Machine-learning estimates, not calculations

compound  space group  case  theory  remark  result
3C-SiC  No. 216  indium diffusing interstitially, triply positive  surrogate r2SCAN  -  migration barrier 3.19 eV
Ge  -  iodine diffusing interstitially, singly positive  ML-estimated r2SCAN  -  migration barrier 1.58 eV
ZnTe  F-43m  Fe migration by the vacancy mechanism, zinc-blende, on Zn's site, paired with a vacancy of Zn, charge +1  ML-estimated HSE06  -  migration barrier 1.63 eV
MgO  -  iron–vacancy pair moving on the magnesium sublattice, singly negative  ML-r2SCAN  -  migration barrier 2.18 eV
zinc-blende SiGe  -  carbon-vacancy pair (C_i–v_Ge), alloy with ordered site occupancy  ML-estimated HSE06  shallow levels aren't counted  transition level above valence band (0/-1) 0.56 eV
polar orthorhombic HfO2  No. 29  tungsten diffusing interstitially, singly positive  ML-predicted r2SCAN  -  migration barrier 2.46 eV
tetragonal ZrO2  No. 137  cadmium diffusing interstitially, doubly positive  surrogate r2SCAN  -  migration barrier 1.79 eV
AlN  -  vanadium diffusing interstitially, singly positive  ML-r2SCAN  -  migration barrier 2.41 eV
β-Si3N4  No. 176  manganese-hafnium pair (Mn_i–Hf_Si)  ML-predicted HSE06  shallow levels aren't counted  transition level above valence band (+1/0) 3 eV
wurtzite ZnO  P63mc  interstitial C next to interstitial Li  ML-HSE06  -  binding energy (positive if they attract) (C_i(+1) + Li_i(+1) → C_i–Li_i(+2)) -0.26 eV
HfZrO4  No. 7  titanium-potassium pair (Ti_Hf–K_Hf), alloy with ordered site occupancy  ML-HSE06  -  binding energy (positive if they attract) (K_Hf(+1) + Ti_Hf(0) → K_Hf–Ti_Hf(+1)) 0.82 eV
rutile GeO2  -  cobalt-selenium pair (Co_i–Se_O)  ML-HSE06  -  binding energy (positive if they attract) (Se_O(+2) + Co_i(+3) → Se_O–Co_i(+5)) -0.98 eV
SiO2  P3221  Br migration by the interstitial mechanism, α-quartz, charge +1  surrogate r2SCAN  -  migration barrier 0.54 eV
fluorite-type NiSi2  No. 225  carbon–vacancy pair moving on the silicon sublattice  ML-predicted r2SCAN  -  migration barrier 1.66 eV
AlAs  -  silicon-rhenium pair (Si_Al–Re_Al)  estimated HSE06  shallow levels aren't counted  transition level above valence band (+3/+2) 0.14 eV
2H-WSe2  -  tantalum-tantalum pair (Ta_W–Ta_W)  ML-predicted HSE06  shallow levels aren't counted  transition level above valence band (-1/-2) 0.4 eV
BN  No. 216  tin-beryllium pair (Sn_B–Be_B)  estimated HSE06  -  binding energy (positive if they attract) (Be_B(-1) + Sn_B(+1) → Be_B–Sn_B(0)) 0.75 eV
GaN  -  arsenic diffusing interstitially, singly positive  ML-r2SCAN  -  migration barrier 1.15 eV
beta-Ga2O3  No. 12  sodium-beryllium pair (Na_Ga–Be_Ga)  ML-estimated HSE06  -  binding energy (positive if they attract) (Fermi level at the host's own trapped hole's level) 0.93 eV
anatase TiO2  I41/amd  F on O's site next to Mn on Ti's site  surrogate HSE06  -  binding energy (positive if they attract) (F_O(+1) + Mn_Ti(0) → F_O–Mn_Ti(+1)) 0.01 eV
C-type Y2O3  -  hydrogen-scandium pair (H_i–Sc_Y)  surrogate HSE06  shallow levels aren't counted  transition level below conduction band (+2/+1) 5.35 eV
zircon-type ZrSiO4  -  rhenium-hafnium pair (Re_Si–Hf_Zr)  ML-estimated HSE06  shallow levels aren't counted  transition level above valence band (0/-1) 5.33 eV
rutile SnO2  -  carbon-vacancy pair (C_i–v_Sn)  ML-predicted HSE06  shallow levels aren't counted  transition level above valence band (+2/+1) 1.66 eV
CuAu-I ordered InGaAs2  No. 115  vacancy-barium pair (v_As–Ba_Ga), alloy with ordered site occupancy  estimated HSE06  shallow levels aren't counted  transition level above valence band (+2/+1) 0.1 eV
CdTe  -  helium diffusing interstitially, net charge 0  surrogate HSE06  -  migration barrier 0.54 eV
cubic BAs  F-43m  Cd on B's site next to interstitial N  ML-estimated HSE06  -  binding energy (positive if they attract) (Cd_B(-1) + N_i(0) → Cd_B–N_i(-1)) 0.23 eV
GaP  F-43m  Se migration by the interstitial mechanism, zinc-blende, charge +4  ML-HSE06  -  migration barrier 2.08 eV
cuprite Cu2O  No. 224  nitrogen diffusing interstitially, singly negative  ML-r2SCAN  -  migration barrier 1.02 eV
diamond cubic Si  Fd-3m  Au on Si's site next to interstitial Cu  ML-HSE06  -  binding energy (positive if they attract) (Au_Si(-1) + Cu_i(+1) → Au_Si–Cu_i(0)) 0.87 eV
zinc-blende GaAs  F-43m  Ba on Ga's site next to interstitial Li  ML-predicted HSE06  shallow levels aren't counted  transition level above valence band (+1/0) 0.1 eV
bcc Ta  No. 229  sulfur–vacancy pair moving on the tantalum sublattice  ML-predicted r2SCAN  -  migration barrier 1.12 eV
bixbyite In2O3  -  nitrogen-beryllium pair (N_i–Be_In)  estimated HSE06  -  binding energy (positive if they attract) (Fermi level at the host's own trapped hole's level) 1.3 eV